Machine-learning estimates, not calculations

At the ML-estimated HSE level, the Ga_Si–N_O complex in zircon-type HfSiO4 (remark: shallow levels aren't counted) shows a (-1/0) defect level below the bottom of the conduction band of 5.05 eV.
According to ML-predicted HSE, the Ag_Si–Sb_Si complex in diamond cubic Si has an association energy for Fermi energy at mid-gap (energy cost of separating the pair) of 0.54 eV.
At the ML-predicted r²SCAN level, yttrium-vacancy-assisted migration of yttrium-site manganese in cubic Y2O3 (space group Ia-3, cubic) (bixbyite, q = -2) shows a migration barrier of 2.53 eV.
According to ML-predicted r²SCAN, Au_i diffusion in hexagonal BeO (space group P63mc, hexagonal) (wurtzite, q = 0) has a migration barrier of 0.75 eV.
At the estimated HSE level, the Mn_Al–H_i complex in wurtzite AlN (space group P63mc, hexagonal) (remark: shallow levels aren't counted) shows a (+1/+2) defect level below the bottom of the conduction band of 5.12 eV.
According to ML-predicted HSE, Mo migration by the interstitial mechanism in GaSb (space group F-43m) (zinc-blende, charge 0) has a migration barrier of 1.13 eV.
According to ML-estimated r²SCAN, S migration by the interstitial mechanism in SnO2 (space group P42/mnm) (rutile, charge -2) has a migration barrier of 0.48 eV.
At the ML-estimated HSE level, the V_As–Li_i complex in zinc-blende GaAs shows an association energy for Fermi energy at mid-gap (energy cost of separating the pair) of 0.56 eV.